Machine-learning estimates, not calculations

formula & space group & case & theory & binding energy (positive if they attract) (As_Si(-1) + Cu_i(-1) → As_Si–Cu_i(-2)) [eV] \\
\hline
α-quartz SiO2 & P3221 & As on Si's site next to interstitial Cu & ML-DFT-HSE06 & 0.26 \\